Surrogate-model predictions for known or invented materials:

formula	theory	remark	work of separation [J/m^2]
tetragonal LiOH(001)/cubic KCl(100) stack	ML-r2SCAN+rVV10	this method failed a lab check	0.24
orthorhombic Pd3Te2(010)/X1-La2SiO5(10-1) stack	ML-r2SCAN+rVV10	this method failed a lab check	0.77
fcc Al(100)/orthorhombic Na2S5(001) stack, coincidence cell 3	ML-r2SCAN+rVV10	this method failed a lab check	1.79
R-3 CaSnO3(01-12) on Fm-3m PbSe(100)	ML-r2SCAN+rVV10	this method failed a lab check	0.78
bcc K(110)/orthorhombic Si2N2O(100) stack	ML-r2SCAN+rVV10	this method failed a lab check	2.15
hexagonal YB2(10-11)/perovskite GdGaO3(110) stack	ML-r2SCAN+rVV10	this method failed a lab check	2.34
orthorhombic FeSe2(010)/tetragonal Zr2Ni(110) stack, coincidence cell 2	ML-r2SCAN+rVV10	this method failed a lab check	3.49
cubic Ti2C(100)/cubic Li3Sb(111) stack	ML-r2SCAN+rVV10	this method failed a lab check	1.39
chalcopyrite AgAlTe2(101)/fcc Au(111) stack	ML-r2SCAN+rVV10	this method failed a lab check	1.19
cubic TiW(110) [bcc (110)]/orthorhombic Ba2ZnSb2(110) stack, coincidence cell 2	ML-r2SCAN+rVV10	this method failed a lab check	1.48
R-3c LaCuO3(10-14) on F-43m SiGe(110)	ML-r2SCAN+rVV10	this method failed a lab check	3.97
Fm-3m CaO(100) on Pm-3m Pd3Sn(111)	ML-r2SCAN+rVV10	this method failed a lab check	0.91